Output of a DFT surrogate for real and hypothetical materials

We ran ML-r2SCAN with HSE06's shift on a-Si11Te41Se48 (at.%) (remark: a learned potential made the glass; this method failed a lab check) and found that its estimated Tauc gap is 0.9 eV.

When amorphous Ga23Ge22Se55 is calculated with ML-r2SCAN with HSE06's shift (remark: a learned potential made the glass; this method failed a lab check), the estimated Tauc gap is 1.3 eV.

When a film of tetragonal CoSn2(110) on rock-salt KH(100) is calculated with ML-r2SCAN+rVV10 with HSE06 band edges (remark: this method failed a lab check), the electron barrier is 1.9 eV.

When amorphous W25Sb12Al18Bi45 is calculated with ML-r2SCAN+rVV10 (remark: a learned potential made the glass), the formation energy is 0.2 eV/atom.

When amorphous Ti28Te56Se16 is calculated with ML-r2SCAN+rVV10 (remark: a learned potential made the glass), the density is 5.1 g/cm³.

We ran ML-r2SCAN+rVV10 with HSE06 band edges on orthorhombic OsP2(010) grown on trigonal ThCu2P2(0001) and found that its valence offset (film less substrate) is -0.9 eV.

When a Be3Mo gate on Al2O3 is calculated with ML-r2SCAN (remark: a learned potential made the glass; this method failed a lab check), the effective work function is 3.8 eV.

We ran ML-r2SCAN+rVV10 on TaBiO3S (#8) and found that its estimated band gap is 2.0 eV.